Approximate values from a learned model for known or invented materials

With ML-HSE06+SOC, we obtain for the interface of GaAs0.1875P0.8125 with AlAs grown on GaAs(001) (remark: this method failed a lab check) an electron barrier from the first layer into the second of -0.02 eV. With ML-HSE06+SOC, we obtain for the interface of Al0.1875Ga0.8125P0.875Sb0.125 with Al0.9375Ga0.0625P grown on Al0.25Ga0.75P(110) (remark: this method failed a lab check) an electron barrier from the first layer into the second of -0.28 eV. Calculations on the interface of Si0.78125Ge0.125Sn0.09375 with Si0.5Ge0.375Sn0.125 grown on Ge(001) with ML-HSE06+SOC (remark: this method failed a lab check) yield an electron barrier from the first layer into the second of 0.30 eV. Calculations on the interface of In0.8125Ga0.1875P with In0.5Al0.5As grown on In0.3125Ga0.6875As0.5P0.5(001) with ML-HSE06+SOC (remark: this method failed a lab check) yield an electron barrier from the first layer into the second of 0.22 eV.